| Formula | Theory | Remark | Result |
|---|---|---|---|
| interface of Ge$_{0.875}$Si$_{0.125}$ with Al$_{0.5}$In$_{0.5}$P, (001) orientation, at the in-plane lattice constant of Si$_{0.75}$Ge$_{0.25}$ | ML-HSE06 with spin–orbit coupling | this method failed a lab check | CBO (In$_{0.5}$Al$_{0.5}$P relative to Si$_{0.125}$Ge$_{0.875}$) -0.07 eV |
| interface of Al$_{0.625}$Ga$_{0.375}$As$_{0.3125}$P$_{0.6875}$ with Al$_{0.875}$In$_{0.125}$P, (001) orientation, at the in-plane lattice constant of GaAs$_{0.9375}$Sb$_{0.0625}$ | ML-HSE06 with spin–orbit coupling | this method failed a lab check | CBO (In$_{0.125}$Al$_{0.875}$P relative to Al$_{0.625}$Ga$_{0.375}$As$_{0.3125}$P$_{0.6875}$) -0.17 eV |
| interface of CdSe$_{0.9375}$S$_{0.0625}$ with AlAs, (110) orientation, at the in-plane lattice constant of InAs | ML-HSE06 with spin–orbit coupling | this method failed a lab check | CBO (AlAs relative to CdS$_{0.0625}$Se$_{0.9375}$) 0.69 eV |
| interface of In$_{0.4375}$Al$_{0.5}$Ga$_{0.0625}$Sb with Hg$_{0.5625}$Cd$_{0.4375}$Se$_{0.9375}$Te$_{0.0625}$, (001) orientation, at the in-plane lattice constant of GaSb | ML-HSE06 with spin–orbit coupling | this method failed a lab check | CBO (Hg$_{0.5625}$Cd$_{0.4375}$Se$_{0.9375}$Te$_{0.0625}$ relative to In$_{0.4375}$Al$_{0.5}$Ga$_{0.0625}$Sb) -1.47 eV |
| interface of GaSb with Al$_{0.6875}$Ga$_{0.3125}$As$_{0.25}$Sb$_{0.75}$, (001) orientation, at the in-plane lattice constant of InAs$_{0.875}$P$_{0.125}$ | ML-HSE06 with spin–orbit coupling | this method failed a lab check | CBO (Al$_{0.6875}$Ga$_{0.3125}$As$_{0.25}$Sb$_{0.75}$ relative to GaSb) 0.30 eV |
| ZnO/Al0.75Ga0.25N on ZnO(0001) | ML-HSE06 with spin–orbit coupling | this method failed a lab check | CBO (Al$_{0.75}$Ga$_{0.25}$N relative to ZnO) 1.22 eV |
| interface of Al$_{0.125}$In$_{0.875}$As with GaSb$_{0.6875}$As$_{0.3125}$, (001) orientation, at the in-plane lattice constant of In$_{0.625}$Ga$_{0.375}$As | ML-HSE06 with spin–orbit coupling | this method failed a lab check | CBO (GaAs$_{0.3125}$Sb$_{0.6875}$ relative to In$_{0.875}$Al$_{0.125}$As) 0.54 eV |
| interface of Ge$_{0.90625}$Si$_{0.09375}$ with Al$_{0.875}$In$_{0.125}$Sb, (001) orientation, at the in-plane lattice constant of InAs | ML-HSE06 with spin–orbit coupling | this method failed a lab check | CBO (In$_{0.125}$Al$_{0.875}$Sb relative to Si$_{0.09375}$Ge$_{0.90625}$) 1.11 eV |
| In0.3125Ga0.6875As/GaP on InP(110) | ML-HSE06 with spin–orbit coupling | this method failed a lab check | CBO (GaP relative to In$_{0.3125}$Ga$_{0.6875}$As) 0.27 eV |
| AlP0.8125Sb0.1875/ZnS0.6875Se0.0625Te0.25 on GaAs(001) | ML-HSE06 with spin–orbit coupling | this method failed a lab check | CBO (ZnS$_{0.6875}$Se$_{0.0625}$Te$_{0.25}$ relative to AlP$_{0.8125}$Sb$_{0.1875}$) 0.23 eV |
| interface of Ga$_{0.6875}$In$_{0.3125}$P with In$_{0.125}$Al$_{0.875}$As$_{0.125}$P$_{0.875}$, (001) orientation, at the in-plane lattice constant of GaAs | ML-HSE06 with spin–orbit coupling | this method failed a lab check | CBO (In$_{0.125}$Al$_{0.875}$As$_{0.125}$P$_{0.875}$ relative to In$_{0.3125}$Ga$_{0.6875}$P) -0.39 eV |
| interface of In$_{0.125}$Al$_{0.3125}$Ga$_{0.5625}$As with Ge$_{0.25}$Si$_{0.75}$, (001) orientation, at the in-plane lattice constant of Ge | ML-HSE06 with spin–orbit coupling | this method failed a lab check | CBO (Si$_{0.75}$Ge$_{0.25}$ relative to In$_{0.125}$Al$_{0.3125}$Ga$_{0.5625}$As) -0.63 eV |
| interface of Al$_{0.875}$Ga$_{0.125}$As$_{0.375}$Sb$_{0.625}$ with AlSb$_{0.75}$As$_{0.25}$, (001) orientation, at the in-plane lattice constant of GaP | ML-HSE06 with spin–orbit coupling | this method failed a lab check | CBO (AlAs$_{0.25}$Sb$_{0.75}$ relative to Al$_{0.875}$Ga$_{0.125}$As$_{0.375}$Sb$_{0.625}$) -0.06 eV |
| interface of Ge$_{0.0625}$Si$_{0.9375}$ with AlAs, (001) orientation, at the in-plane lattice constant of GaAs | ML-HSE06 with spin–orbit coupling | this method failed a lab check | CBO (AlAs relative to Si$_{0.9375}$Ge$_{0.0625}$) 0.58 eV |
| interface of GaSb$_{0.0625}$P$_{0.9375}$ with GaP, (110) orientation, at the in-plane lattice constant of GaAs | ML-HSE06 with spin–orbit coupling | this method failed a lab check | CBO (GaP relative to GaP$_{0.9375}$Sb$_{0.0625}$) -0.02 eV |
| interface of InP with Ga$_{0.0625}$In$_{0.9375}$P, (110) orientation, at the in-plane lattice constant of InP | ML-HSE06 with spin–orbit coupling | this method failed a lab check | CBO (In$_{0.9375}$Ga$_{0.0625}$P relative to InP) -0.02 eV |